Estimates from a network trained on simulations for real and hypothetical materials (not simulated directly)

With ML-r2SCAN, we obtain for Ag2SrO2 (C2/c) an electron effective mass including polaronic renormalisation of 1.02 m0.
With ML-r2SCAN, we obtain for Cs3Sc3TiS8 (R-3m) a ΔE to next CB of 0.07 eV.